Estimated by a model fitted to DFT

hexagonal Zr5Al3C(0001) grown on cubic FeNi3(111); ML-estimated r2SCAN+rVV10; W_sep 3.84 J m-2
cubic TmAu(111) grown on tetragonal BaNb4O6(001); ML-estimated r2SCAN+rVV10; W_sep 2.3 J m-2
tetragonal Hf2Si(001) grown on CsCl-type PrCd(111); ML-estimated r2SCAN+rVV10; W_sep 2.58 J m-2
P213 CoSi(110) on P4/mmm FeNi(101); ML-estimated r2SCAN+rVV10; W_sep 3.68 J m-2
half-Heusler ZrCoBi(100) grown on cubic CdS(100); ML-estimated r2SCAN+rVV10; W_sep 1.89 J m-2
orthorhombic Nb3B4(001) grown on tetragonal Ta2B(101); ML-estimated r2SCAN+rVV10; W_sep 5.03 J m-2
Pm-3m VTc(100) on Pnma PdGe(011); ML-estimated r2SCAN+rVV10; W_sep 3.4 J m-2
Cmcm CrB(111) on I41md NbP(101); ML-estimated r2SCAN+rVV10; W_sep 3.63 J m-2
cubic YB12(110) grown on cubic GaSb(110); ML-estimated r2SCAN+rVV10 (remark: this method failed a lab check: work of separation); W_sep 1.64 J m-2
cubic Co2MnSi(110) grown on orthorhombic Ba2ZnAs2(010); ML-estimated r2SCAN+rVV10 (remark: this method failed a lab check: work of separation); W_sep 1.19 J m-2
cubic ErSb(100) grown on orthorhombic BaPd(010); ML-estimated r2SCAN+rVV10; W_sep 0.95 J m-2
tetragonal InBi(001) grown on tetragonal Ta5Si3(211); ML-estimated r2SCAN+rVV10; W_sep 2 J m-2
orthorhombic Fe3C(010) grown on γ′-Cu3Al(100); ML-estimated r2SCAN+rVV10; W_sep 3.69 J m-2
hexagonal LiPd(10-10) grown on orthorhombic PtGe2(010); ML-estimated r2SCAN+rVV10; W_sep 2.74 J m-2
loellingite FeAs2(010) grown on monoclinic Ag2ZnSiO4(010); ML-estimated r2SCAN+rVV10; W_sep 1.05 J m-2
trigonal TiSe2(0001) grown on tetragonal NbP(101); ML-estimated r2SCAN+rVV10; W_sep 0.89 J m-2